Surrogate-model predictions

formula  symmetry  system  functional  result
polar orthorhombic HfO2  -  complex of Mg at a site normally held by Hf and a single W atom replacing Hf at nearest-neighbour separation  surrogate HSE06  energy released by the reaction Mg_Hf(0) + W_Hf(+2) → Mg_Hf–W_Hf(+2) 0.52 eV
4H-SiC  -  Ag atom occupying a Si site paired with a Li_Si substitution  surrogate HSE06  binding energy of the pair in charge state -4 -0.9 eV
alpha-Al2O3  R-3c  Sb_Al substitutional defect and Sc substituting for Al on neighbouring sites  estimated HSE06  binding energy (positive if they attract) (Sb_Al(0) + Sc_Al(0) → Sb_Al–Sc_Al(0)) 0.31 eV
silicon  -  Co atom at an interstitial site beside Sb substituting for Si  ML-HSE06  fixed-charge binding energy (q = +1) -0.11 eV